Approximate values: calculated results with some random noise added.

Estimated highest saddle-point energy for solute jumps for B migration by the vacancy mechanism in C (Fd-3m, diamond-cubic, on C's site, paired with a vacancy of C, charge -2, unpaired electrons: 1) (approximate r²SCAN): 1.1 eV.
Q: What is the approximate HSE06 highest saddle-point energy for solute jumps for the nitrogen–vacancy pair moving on the oxygen sublattice in Ga$_{2}$O$_{3}$ (C2/m, monoclinic, β-phase, q=+1)? A: about 3.18 eV.
According to approximate r²SCAN, the highest saddle-point energy for solute jumps for the gallium–vacancy pair moving on the cobalt sublattice in Co (P6$_{3}$/mmc, hexagonal, hcp) equals about 0.82 eV.
For the highest saddle-point energy for solute jumps for N migration by the vacancy mechanism in In2O3 (Ia-3, bixbyite, on O's site, paired with a vacancy of O, charge +1), the approximate r²SCAN value is about 1.19 eV.
For the zirconium–vacancy pair moving on the tungsten sublattice in W, the approximate r²SCAN highest saddle-point energy for solute jumps is about 1.33 eV.
The highest saddle-point energy for solute jumps obtained with approximate HSE06 for the sulfur–vacancy pair moving on the silicon sublattice in SiC (F$\bar{4}$3m, cubic, 3C, q=+1, unpaired electrons: 1) is about 2.01 eV.
